Estimated by a model fitted to DFT

When Si_{Sb}-Mnᵢ in gallium antimonide-I is calculated with ML-estimated HSE06 hybrid DFT (remark: shallow levels aren't counted), the charge-state transition level (0/-) referenced to the VBM is 0.74 eV.
When Ge_{In}-Crᵢ in c-indium oxide is calculated with estimated HSE06 hybrid DFT (remark: shallow levels aren't counted), the charge-state transition level (4+/3+) referenced to the VBM is 0.98 eV.
When Sc on Al's site next to interstitial Na in wurtzite AlN (P63mc) is calculated with ML-predicted HSE06 hybrid DFT (remark: shallow levels aren't counted), the charge-state transition level (+/-) referenced to the VBM is 5.21 eV.
When Be on Ga's site next to C on Ga's site in β-Ga2O3 (C2/m) is calculated with surrogate HSE06 hybrid DFT, the E_bind (energy released on pairing) for neutral pair from neutral constituents is 3.61 eV.
When Cl_{O}-Naᵢ in zincite (zinc oxide) is calculated with estimated HSE06 hybrid DFT, the E_bind (energy released on pairing) for (Cl_{O}-Naᵢ)•• formed from Cl_{O}• + Naᵢ• is -0.43 eV.
We ran estimated HSE06 hybrid DFT on F_{O}-Cuᵢ in monoclinic hafnium oxide and found that its E_bind (energy released on pairing) for (F_{O}-Cuᵢ)•• formed from F_{O}• + Cuᵢ• is -0.09 eV.
We ran ML-HSE06 hybrid DFT on C_{Ge}-Fᵢ in tetragonal germanium dioxide (remark: shallow levels aren't counted) and found that its charge-state transition level (+/0) referenced to the VBM is 0.64 eV.
We ran surrogate HSE06 hybrid DFT on W_{In}-Zn_{In} in zincblende indium phosphide (F-43m) (remark: shallow levels aren't counted) and found that its charge-state transition level (+/0) referenced to the VBM is 0.97 eV.
When Gaᵢ migration in bixbyite yttrium oxide (Ia-3) (1- charge state) is calculated with estimated HSE06 hybrid DFT, the migration barrier is 1.01 eV.
We ran ML-estimated r2SCAN meta-GGA on Cd migration by the interstitial mechanism in Ge (Fd-3m) (diamond-cubic, charge +2) and found that its migration barrier is 0.4 eV.
When W migration by the vacancy mechanism in SiC (F-43m) (3C, on Si's site, paired with a vacancy of Si, charge -2) is calculated with surrogate HSE06 hybrid DFT, the migration barrier is 4.14 eV.
We ran ML-predicted HSE06 hybrid DFT on Si_{O}-Y_{La} in rhombohedral lanthanum aluminate (remark: shallow levels aren't counted) and found that its charge-state transition level (-/2-) referenced to the VBM is 3.71 eV.
We ran ML-estimated HSE06 hybrid DFT on C_{Zr}-K_{Zr} in monoclinic zirconia (P2₁/c) and found that its E_bind (energy released on pairing) for neutral pair from neutral constituents is 2.21 eV.
When W migration by the interstitial mechanism in TiO2 (P42/mnm) (rutile, charge +3) is calculated with ML-estimated r2SCAN meta-GGA, the migration barrier is 1.97 eV.
When Mn_{Ga}-O_{As} in zincblende gallium arsenide (F-43m) is calculated with estimated HSE06 hybrid DFT (remark: shallow levels aren't counted), the charge-state transition level (+/0) referenced to the VBM is 0.06 eV.
When Co migration by the interstitial mechanism in Si (Fd-3m) (diamond-cubic, charge +2) is calculated with ML-predicted HSE06 hybrid DFT, the migration barrier is 0.69 eV.
When Ba_{Si}-Sn_{Si} in quartz (silica) (P3₂21) is calculated with ML-estimated HSE06 hybrid DFT (remark: shallow levels aren't counted), the charge-state transition level (-/2-) referenced to the VBM is 3.55 eV.
When P_{W}-Naᵢ in 2H-tungsten diselenide is calculated with estimated HSE06 hybrid DFT, the E_bind (energy released on pairing) for neutral pair from neutral constituents is 1.81 eV.
When Al on Si's site next to Sn on Si's site in beta-Si3N4 (P63/m) is calculated with surrogate HSE06 hybrid DFT, the E_bind (energy released on pairing) for Fermi level at the conduction band minimum is -0.82 eV.
We ran ML-HSE06 hybrid DFT on Brᵢ migration in zincblende zinc sulfide (F-43m) (3+ charge state) and found that its migration barrier is 1.26 eV.
When Re on Mg's site next to Sr on Mg's site in MgO (Fm-3m) is calculated with ML-HSE06 hybrid DFT (remark: shallow levels aren't counted), the charge-state transition level (+/0) referenced to the VBM is 4.83 eV.
We ran ML-r2SCAN meta-GGA on Pᵢ migration in wurtzite gallium nitride (P6₃mc) (1+ charge state) and found that its migration barrier is 1.21 eV.
We ran surrogate HSE06 hybrid DFT on Sb_{C}-Cᵢ in cubic diamond (carbon) and found that its E_bind (energy released on pairing) for neutral pair from neutral constituents is 4.89 eV.
We ran ML-HSE06 hybrid DFT on As on Sn's site next to Be on Sn's site in alpha-SnO (P4/nmm) and found that its E_bind (energy released on pairing) for neutral pair from neutral constituents is 0.44 eV.
We ran ML-estimated HSE06 hybrid DFT on Ca on Al's site next to Nb on Al's site in alpha-Al2O3 (R-3c) (remark: shallow levels aren't counted) and found that its charge-state transition level (3+/2+) under the CBM is 8.08 eV.
When Mn_{Ga}-Sc_{In} in CuAu-I ordered InGaAs₂ (modeled as an ordered alloy) is calculated with surrogate HSE06 hybrid DFT, the E_bind (energy released on pairing) for Fermi level at the valence band maximum is 0.03 eV.
When Ga on Cd's site next to N on Te's site in zinc-blende CdTe (F-43m) is calculated with ML-predicted HSE06 hybrid DFT, the E_bind (energy released on pairing) for Fermi level in the middle of the gap is 0.36 eV.
When Si on Zr's site next to interstitial F in HfZrO4 (Pc) (an ordered alloy) is calculated with surrogate HSE06 hybrid DFT (remark: shallow levels aren't counted), the charge-state transition level (-/3-) referenced to the VBM is 5.25 eV.
We ran ML-HSE06 hybrid DFT on interstitial C next to interstitial Li in ZrSiO4 (I41/amd) and found that its E_bind (energy released on pairing) for neutral pair from neutral constituents is 2.68 eV.
When F_{As}-V_{Al} in zincblende aluminum arsenide is calculated with ML-HSE06 hybrid DFT, the E_bind (energy released on pairing) for (F_{As}-V_{Al})′ formed from F_{As}× + V_{Al}′ is 2.96 eV.
We ran surrogate r2SCAN meta-GGA on diffusion of Ru-site Na via Ru vacancies in hcp ruthenium (P6₃/mmc) and found that its migration barrier is 2.45 eV.
When Ag on Zn's site next to Mg on Zn's site in InGaZnO4 (P2/m) (an ordered alloy) is calculated with surrogate HSE06 hybrid DFT, the E_bind (energy released on pairing) for (Ag_{Zn}-Mg_{Zn})• formed from Ag_{Zn}• + Mg_{Zn}× is 0.03 eV.